Al<sub>2</sub>Re [P6<sub>3</sub>/mmc, no. 194]? ML-estimated shear modulus μ is 110 GPa.
The ML-estimated fundamental band gap of K<sub>2</sub>Li<sub>4</sub>GeMoO<sub>8</sub> takes the value 3.59 eV.
Example 2.3. RhIn<sub>2</sub> [P2<sub>1</sub>/c, no. 14] has an ML-estimated incompressibility of 118 GPa.
Slide 4: Nb<sub>2</sub>PdC (P6<sub>3</sub>/mmc, no. 194) at a glance
ML-estimated lattice parameter c: 10.59 Å